Surrogate-model predictions for possibly hypothetical materials (not first-principles results):

Sr2Sn(SH)8 (P2_1/c, monoclinic)
functional: ML-DFT-r2SCAN
remark: without LO-TO splitting
top zone-centre optical mode: 2943 cm^-1

Be6Ga2Hg2TeF16 (C2/c, monoclinic)
functional: ML-r²SCAN+rVV10
remark: without LO-TO splitting
top zone-centre optical mode: 1003 cm^-1

Hf2TcIr (Fm-3m, cubic)
functional: ML-DFT-r2SCAN
remark: without LO-TO splitting
top zone-centre optical mode: 205 cm^-1

RuZn2H6 (Fm-3m)
functional: ML-DFT-r2SCAN
remark: without LO-TO splitting
top zone-centre optical mode: 1985 cm^-1

La2Ir2O7 (Fd-3m)
functional: ML-DFT-r2SCAN
remark: without LO-TO splitting
top zone-centre optical mode: 630 cm^-1

BaYMn4P4 (P4/mmm, tetragonal)
functional: ML-r²SCAN+rVV10
remark: without LO-TO splitting
top zone-centre optical mode: 339 cm^-1

Cd3Sn2GeN6 (Imm2, orthorhombic)
functional: ML-DFT-r2SCAN
remark: without LO-TO splitting
top zone-centre optical mode: 725 cm^-1

Ag2HgSe2 (P2_1/c, monoclinic)
functional: ML-DFT-r2SCAN
remark: without LO-TO splitting
top zone-centre optical mode: 214 cm^-1

Ag4Ni3Sn(PO4)4 (Pm, monoclinic)
functional: ML-r²SCAN+U
remark: without LO-TO splitting
top zone-centre optical mode: 1127 cm^-1

C8H7BrO4 (P2_1/c, monoclinic)
functional: ML-DFT-r2SCAN
remark: without LO-TO splitting
top zone-centre optical mode: 3273 cm^-1

BiTaO4 (Pnna)
functional: ML-DFT-r2SCAN
remark: without LO-TO splitting
top zone-centre optical mode: 883 cm^-1

ordered Mg0.5Cd0.5Se2O5 (I4/mmm, tetragonal)
functional: ML-DFT-r2SCAN
remark: without LO-TO splitting
top zone-centre optical mode: 912 cm^-1

K2RbEuN2O8 (P2_1/c, monoclinic)
functional: ML-DFT-r2SCAN
remark: without LO-TO splitting
top zone-centre optical mode: 1296 cm^-1

SrCr2O4 (C2/m)
functional: ML-r²SCAN+rVV10
remark: without LO-TO splitting
top zone-centre optical mode: 660 cm^-1

ordered Mg0.2Zn0.8S (P4_2nm, tetragonal)
functional: ML-r²SCANh
remark: without LO-TO splitting
top zone-centre optical mode: 391 cm^-1

Ag6Sn2Pt3Cl18F4 (P2_12_12, orthorhombic)
functional: ML-DFT-r2SCAN
remark: without LO-TO splitting
top zone-centre optical mode: 515 cm^-1

TaAl2 (Fddd)
functional: ML-DFT-r2SCAN
remark: without LO-TO splitting
top zone-centre optical mode: 393 cm^-1

CaAgBiS3 (P2_1/m, monoclinic)
functional: ML-r²SCAN+rVV10
remark: without LO-TO splitting
top zone-centre optical mode: 274 cm^-1

MgRh2In (P4/mmm, tetragonal)
functional: ML-DFT-r2SCAN
remark: without LO-TO splitting
top zone-centre optical mode: 264 cm^-1

LiCdP (R-3m, rhombohedral)
functional: ML-HSEsol
remark: without LO-TO splitting
top zone-centre optical mode: 346 cm^-1

Zn3Fe2GeS8 (P-421c)
functional: ML-DFT-r2SCAN
remark: without LO-TO splitting
top zone-centre optical mode: 393 cm^-1

Sc14O15 (P-1)
functional: ML-r²SCAN+U
remark: without LO-TO splitting
top zone-centre optical mode: 570 cm^-1

Cs2TiP2Se6 (P21/c)
functional: ML-r²SCAN+rVV10
remark: without LO-TO splitting
top zone-centre optical mode: 502 cm^-1

Cs5SnBiP2 (P2_1/c, monoclinic)
functional: ML-r²SCAN+rVV10
remark: without LO-TO splitting
top zone-centre optical mode: 314 cm^-1